Approximate values from a learned model for possibly hypothetical materials

formula  space group  functional  Poisson ratio
Cu₂SiB₂  Cmmm, no. 65  ML-r2SCAN  0.330